1. ZrTeS (2L): ML-r²SCAN+rVV10 (remark: this method failed a lab check) reversible work of separation per unit interface area 0.283 J/m2
2. Mg8Te3Se4O in P21/c: ML-r²SCAN+rVV10 bulk modulus K 57 GPa
3. gallium aluminum arsenide GaAlAs2 in R3m, Al_i migration, ion charge: 3, path: the easiest: ML-r²SCAN+rVV10 on a learned potential's paths migration energy 0.96 eV
4. Mg3MnZn2Ga4S12 in P21/c: ML-DFT-r2SCAN effective mass of holes 7.0 m0
5. ruthenium arsenide RuAs in P213: ML-DFT-r2SCAN average linear thermal expansivity at T = 300 K 7.3 ppm/°C
6. a-Si0.85Al0.15O0.381N1.029: ML-r²SCAN+rVV10 (remark: a learned potential made the glass) density 2.95 g cm⁻³
7. Cs5AuO2Te in P1: ML-r²SCAN+rVV10 enthalpy of formation -1.22 eV atom⁻¹
8. Cu3Ge(001) (Pmmn) covered by YSi2(11-20) (P6/mmm): ML-r²SCAN+rVV10 (remark: this method failed a lab check) work of separation (WoS) 1.79 J/m2
9. Ta2CrRh intermetallic in P4/mmm: ML-DFT-r2SCAN plasma frequency 4.77 eV
10. SbON in P21/c, O vacancy defect (Vac_O): ML-r²SCAN with HSE06 band edges (remark: further charges may be stable) charge-state transition level (1+/0) referenced to the VBM 0.97 eV
11. ZrCo4Pb6 intermetallic in Cm, (110)-oriented surface: ML-DFT-r2SCAN specific surface energy 0.47 J/m2
12. Ti8Si3GeO24 in P63mc: ML-r²SCAN+U enthalpy of formation -3.11 eV atom⁻¹
13. neodymium rhenium carbide Nd2ReC2 in Pnma, (001)-oriented surface: ML-DFT-r2SCAN work function Φ 3.03 eV
14. niobium gallium germanide NbGaGe in P3212, (11-20)-oriented surface: ML-DFT-r2SCAN ΔE_H* (r2SCAN) -0.43 eV
15. CsMg4Sb3 in P2/c: ML-r²SCAN+rVV10 effective mass of holes 0.71 m0
16. Ni(001) coating on BaSO4(100): ML-r²SCAN+rVV10 with HSE06 band edges n-type Schottky barrier height 3.23 eV
17. film of BaCO3(101) (Pnma) on ZnAl2S4(111) (Fd-3m): ML-r²SCAN+rVV10 with HSE06 band edges valence-band edge of BaCO3 above that of ZnAl2S4 -1.85 eV
18. a-Sb34Se62S4: ML-r²SCAN+rVV10 (remark: a learned potential made the glass) density 5.09 g cm⁻³
19. LaTaN2S in Pmna: ML-DFT-r2SCAN static εr 64.9
20. La6IrO12 in R-3, (0001) surface, from the bulk band edges: ML-DFT-r2SCAN ionisation energy 5.35 eV
21. tantalum niobium fluoride Ta3Nb3F14 in I41/acd, F vacancy defect (Vac_F): ML-DD-RSH-CAM (remark: further charges may be stable) charge-state transition level (0/1-) referenced to the VBM 2.18 eV
22. Sb2Te(0001) (P-3m1)/Cu2HgSiTe4(001) (I-42m) Schottky contact: ML-r²SCAN+rVV10 with HSE06 band edges (remark: this method failed a lab check) n-type Schottky barrier height 0.32 eV
23. Tl4ZrO4 in C2/m: ML-r²SCAN+rVV10 enthalpy of formation -1.70 eV atom⁻¹
24. interface of NaxAg1−xNbO3 (x = 0.5) with PbTiO3, coherently strained to (001)-oriented AgTa0.75Nb0.25O3: an ML model of a dielectric-dependent hybrid + spin-orbit coupling (remark: this method failed a lab check) valence-band edge of Na0.5Ag0.5NbO3 above that of PbTiO3 -0.47 eV